Surrogate-model predictions

{"compound": "hexagonal BaAgP(0001)/hexagonal Na3Sb(0001) interface", "method": "ML-predicted r²SCAN+rVV10", "work of separation W_sep [J m-2]": 1}
{"compound": "cubic MgAu(100)/monoclinic LaNbO4(110) interface", "method": "ML-predicted r²SCAN+rVV10", "remark": "this method failed a lab check: work of separation", "work of separation W_sep [J m-2]": 1}
{"compound": "cubic TbHg(100)/orthorhombic FeAl3Si2(001) interface", "method": "ML-predicted r²SCAN+rVV10", "work of separation W_sep [J m-2]": 2.9}
{"compound": "HfO2(010) [Pbca]/cubic C(110) interface", "method": "ML-predicted r²SCAN+rVV10", "work of separation W_sep [J m-2]": 2.5}
{"compound": "Fm-3m ScB12(111) on R-3m NaScO2(0001)", "method": "ML-predicted r²SCAN+rVV10", "remark": "this method failed a lab check: work of separation", "work of separation W_sep [J m-2]": 0.9}
{"compound": "hexagonal SrAg5(0001)/cubic BN(111)A interface", "method": "ML-predicted r²SCAN+rVV10", "remark": "this method failed a lab check: work of separation", "work of separation W_sep [J m-2]": 1.6}
{"compound": "bcc Li(100)/fcc Au(100) interface", "method": "ML-predicted r²SCAN+rVV10", "work of separation W_sep [J m-2]": 2.8}
{"compound": "I-4 Ni3P(110) on P-3m1 MgI2(0001)", "method": "ML-predicted r²SCAN+rVV10", "remark": "this method failed a lab check: work of separation", "work of separation W_sep [J m-2]": 0.3}
{"compound": "tetragonal TiAl(110)/hexagonal VP(10-10) interface", "method": "ML-predicted r²SCAN+rVV10", "work of separation W_sep [J m-2]": 3.2}
{"compound": "tetragonal Ti2N(210)/cubic SnF3(111) interface", "method": "ML-predicted r²SCAN+rVV10", "remark": "this method failed a lab check: work of separation", "work of separation W_sep [J m-2]": 3.2}
{"compound": "cubic TaC(100)/CsCl-type PrHg(110) interface", "method": "ML-predicted r²SCAN+rVV10", "work of separation W_sep [J m-2]": 1.8}
{"compound": "P63/mmc Be(10-11) on C2/m Ga2O3(100)", "method": "ML-predicted r²SCAN+rVV10", "remark": "this method failed a lab check: work of separation", "work of separation W_sep [J m-2]": 0.9}